Estimates, from a fitted model

Each compound, then its ML-estimated electron work function [electron-volts]
ZrGe0.182Si0.728 3.85
thulium phosphide 4.17
Ga1 Sn1 Te1 4.64
ZrS0.57Se1.43 5.28
TiC0.672N0.288 3.86
Au1 Pt3 5.49
Hg0.98Cd0.02S 5.41
Nb2 S4 Si1 4.78
Yb0.4Sr0.6B6 2.98
B4 Fe3 4.61
WPr2 2.93
Cs0.12Cr2.88Te4 5.13
TlBi0.29Sb0.71Te2 4.77
scandium monocarbide 3.08
Bi3 Dy2 Sr2 (I-43d) 3.11
ZnGeO2 5.18
Sr0.2Ba0.8 2.52
cesium selenide 2.35
Al0.97Ge0.03 4.22
Ca2 Ga1 S5 Sc1 4.59
O0.3S0.7 5.11
Fe1 O2 Pd1 4.81
Co2 O1 4.59
Ca2 Li1 N4 Re1 3.70